Sr2Sb2PbO5 (space group C2/c) by ML-r2SCAN meta-GGA -> hole effective mass mh* 0.94 m_0
MgZr2Ag9 (space group P4/mmm) by ML-r2SCAN meta-GGA -> enthalpy of formation -0.04 eV/atom
Au(111) on CeO2(110) (fluorite structure) by ML-r2SCAN+rVV10 with HSE06 band edges -> Schottky barrier Φn 1.52 eV
tetragonal MgAgRa2F8 (space group I-4) by ML-r2SCAN meta-GGA -> average electron effective mass 14.2 m_0
cubic Be3Zn2Te5 (space group F-43m), Te diffusion via vacancies, ion charge: -2, path: the easiest by ML-r2SCAN+rVV10 on a learned potential's paths -> migration energy barrier 1.88 eV
Hf23.4Al6.9Ta2.4La1.7O65.6 glass by ML-r2SCAN meta-GGA (remark: a learned potential made the glass) -> ε(0) 17.7
Mg8C5 (space group C2/m), (221) surface by ML-r2SCAN meta-GGA -> workfunction 3.35 eV
amorphous As17Se76S7 by ML-r2SCAN+rVV10 (remark: a learned potential made the glass) -> volumetric mass density 4.14 g/cm3
R-3m Sb2Te2Se(0001) on Pm-3m BaSnO3(100) by ML-r2SCAN+rVV10 with HSE06 band edges -> barrier height for holes going from Sb2Te2Se to BaSnO3 1.66 eV
(10-1)-oriented monoclinic La2GdTeO3N3 surface (space group P21) by ML-r2SCAN meta-GGA -> surface energy σ 1.02 J m⁻²
(105)-oriented orthorhombic Mo3N4 surface (space group Immm) by ML-RPBE -> adsorption energy of atomic oxygen at the GGA-RPBE level -0.21 eV
AlN (0001)B [P63mc] with a Rh (111) [Fm-3m] overlayer, lattice match 2 by ML-r2SCAN+rVV10 with HSE06 band edges (remark: this method failed a lab check) -> Schottky barrier Φn 3.02 eV